Compound & Symmetry & Method & Remark & Result \\
\hline
TaN(101̄0) [P6̄m2] deposited on TeO₃(0001) & - & ML-r2SCAN+rVV10 with HSE06 band edges & this method failed a lab check & Ec − EF at the interface -0.20 eV \\
Ni2(AsO4)Cl & P21/m & ML-DFT-r2SCAN & - & CBM effective mass 3.4 m_e \\